Crystal	Symmetry	Case	Method	Remark	Transition level ε(0/-1) measured from the VBM [eV]
Nb3N5	Cmcm	W-for-Nb substitution (W_Nb)	ML-r2SCAN with HSE06 band edges	further charges may be stable	2.13
BaSn2O3	C2/c	K-for-Ba substitution (K_Ba)	ML-DD-RSH-CAM	further charges may be stable	0.07
InPO4	Cmcm	N-for-O substitution (N_O)	ML-r2SCAN with HSE06 band edges	further charges may be stable	2.31
C19H20Ru	P-1	Dy on Ru's site	ML-DD-RSH-CAM	further charges may be stable; 4f levels left out	3.44
Ca3Al2P4	C2/c	P monovacancy (V_P)	ML-DD-RSH-CAM	further charges may be stable	1.77
BaAg2O2	P-3m1	N-for-O substitution (N_O)	ML-r2SCAN with HSE06 band edges	further charges may be stable	1.42
Sc3LuN4	Pm	Sc vacancy	ML-HSE06 hybrid DFT	further charges may be stable	0.26
Ac3SbO3	C2/m	Sb on O's site	ML-HSE06 hybrid DFT	further charges may be stable	0.08